Estimated by a model fitted to DFT

cubic TmMg(110)/orthorhombic Co2Si(100) by ML-r²SCAN+rVV10 => work of separation 4.12 J/m²
Pt(001)/Ta2C(0001) by ML-r²SCAN+rVV10 (remark: this method has passed no lab check, and failed one on pairs that react) => work of separation 6.9 J/m²
P6/mmm AlB2(0001) on P63/mmc Ta2AlC(0001) by ML-r²SCAN+rVV10 => work of separation 6.4 J/m²
cubic FeNi3(111)/antifluorite Li2O(111) by ML-r²SCAN+rVV10 (remark: this method failed a lab check: work of separation) => work of separation 0.68 J/m²
hexagonal Nb2AlC(0001)/cubic Nb3Pt(110) by ML-r²SCAN+rVV10 => work of separation 5.08 J/m²
orthorhombic Pd3Te2(010)/tetragonal ZrO2(100) by ML-r²SCAN+rVV10 (remark: this method failed a lab check: work of separation) => work of separation 0.85 J/m²
CoAl(110)/VB(101) by ML-r²SCAN+rVV10 (remark: this method has passed no lab check, and failed one on pairs that react) => work of separation 3.89 J/m²
perovskite CaSnO3(010)/cubic BaO(100) by ML-r²SCAN+rVV10 => work of separation 2.6 J/m²
Zr(0001) on TiSi-ended Ti5Si3(10−11) (Mn5Si3 structure) by ML-r²SCAN+rVV10 (remark: this method has passed no lab check, and failed one on pairs that react) => work of separation 3.52 J/m²
Cd(0001) on WO2(100) (tugarinovite structure) by ML-r²SCAN+rVV10 (remark: this method has passed no lab check, and failed one on pairs that react) => work of separation 0.77 J/m²
cubic LaB6(111)/orthorhombic YAlO3(110) by ML-r²SCAN+rVV10 (remark: this method failed a lab check: work of separation) => work of separation 1.13 J/m²
L21 Co2FeAl(111)/rhombohedral Ti2O3(0001) by ML-r²SCAN+rVV10 => work of separation 2.72 J/m²
hexagonal Mo2GaC(0001)/hexagonal Mg(0001) by ML-r²SCAN+rVV10 => work of separation 3.53 J/m²
rhombohedral MnTiO3(01-12)/hexagonal K3As(10-10) by ML-r²SCAN+rVV10 => work of separation 0.73 J/m²
cubic FeCo(110)/cubic La2O3(110) by ML-r²SCAN+rVV10 (remark: this method failed a lab check: work of separation) => work of separation 1.13 J/m²
P-4m2 AlGaAs2(100) [zincblende (110)] on Pm-3m CsCl(110) by ML-r²SCAN+rVV10 => work of separation 0.4 J/m²